Estimated by a model fitted to DFT

We ran surrogate r2SCAN+rVV10 on Mo2C(101) deposited on TlF3(010) (remark: this method failed a lab check: work of separation) and found that its work of separation per unit area is 4.4 J/m².

We ran surrogate r2SCAN+rVV10 on I4mm BaSrTi2O6(100) [perovskite (110)] on Fd-3m Ge(110) and found that its work of separation per unit area is 1.27 J/m².

When ScNiSb(110) deposited on Zn2SnO4(010) [spinel (110)] is calculated with surrogate r2SCAN+rVV10, the work of separation per unit area is 3.05 J/m².

We ran surrogate r2SCAN+rVV10 on Te(10-10) deposited on Ge(111) and found that its work of separation per unit area is 0.84 J/m².

We ran surrogate r2SCAN+rVV10 on Re(0001) deposited on TaGe2(10-11) and found that its work of separation per unit area is 3.81 J/m².

When LaSn3(100) deposited on LaPd3(100) is calculated with surrogate r2SCAN+rVV10, the work of separation per unit area is 2.93 J/m².

When AlSb(110) deposited on cubic GaN(100) is calculated with surrogate r2SCAN+rVV10, the work of separation per unit area is 2.7 J/m².

When Pt(111) deposited on FeSe2(010) is calculated with surrogate r2SCAN+rVV10 (remark: this method failed a lab check: work of separation), the work of separation per unit area is 2.02 J/m².

We ran surrogate r2SCAN+rVV10 on Ga2Te5(121) deposited on ε-GaSe(0001) and found that its work of separation per unit area is 0.23 J/m².

When CaMg2Bi2(0001) deposited on Tm2O2S(0001) is calculated with surrogate r2SCAN+rVV10, the work of separation per unit area is 1.01 J/m².

We ran surrogate r2SCAN+rVV10 on YSi(010) deposited on Fe3C(010) and found that its work of separation per unit area is 2.51 J/m².

We ran surrogate r2SCAN+rVV10 on La(111) on YTaO4(−111) (M′-fergusonite structure) (remark: this method failed a lab check: a work of adhesion's change between two substrates) and found that its interface separation energy is 1.38 J/m².

When rock-salt NbN(100) deposited on NdTe(100) is calculated with surrogate r2SCAN+rVV10, the work of separation per unit area is 1.32 J/m².

When Pt3Te4(0001) deposited on HfH2(101) is calculated with surrogate r2SCAN+rVV10, the work of separation per unit area is 1.07 J/m².

When P63/mmc ZrNi3(10-10) on P63/mmc MgMoN2(10-10) is calculated with surrogate r2SCAN+rVV10 (remark: this method failed a lab check: work of separation), the work of separation per unit area is 2.33 J/m².

We ran surrogate r2SCAN+rVV10 on body-centered cubic W(111) deposited on ZrPtGe(001) and found that its work of separation per unit area is 4.21 J/m².

When Pnma IrSi(101) on Fm-3m CaTe(100) is calculated with surrogate r2SCAN+rVV10 (remark: this method failed a lab check: work of separation), the work of separation per unit area is 0.74 J/m².

We ran surrogate r2SCAN+rVV10 on In(101) on Li3PO4(110) (lithiophosphate structure) (remark: this method failed a lab check: a work of adhesion's change between two substrates) and found that its interface separation energy is 0.33 J/m².

When Pd(001) on Ca-ended CaTiO3(010) (orthorhombic perovskite structure) is calculated with surrogate r2SCAN+rVV10 (remark: this method failed a lab check: a work of adhesion's change between two substrates), the interface separation energy is 1.39 J/m².

When NdAlO3(01-12) deposited on ZnGeP2(100) is calculated with surrogate r2SCAN+rVV10, the work of separation per unit area is 1.46 J/m².

We ran surrogate r2SCAN+rVV10 on MgO(100) deposited on NaCl(100) and found that its work of separation per unit area is 0.28 J/m².

We ran surrogate r2SCAN+rVV10 on Pm-3m PrMg(110) on Pmc21 ScAlN2(110) [wurtzite (10-10)] (remark: this method failed a lab check: work of separation) and found that its work of separation per unit area is 1.76 J/m².

We ran surrogate r2SCAN+rVV10 on Pmmn RuB2(110) on I4/mmm Pt2Si(112) and found that its work of separation per unit area is 3.35 J/m².

When Fm-3m GdSb(100) on I-4 Ni3P(100) is calculated with surrogate r2SCAN+rVV10, the work of separation per unit area is 2.28 J/m².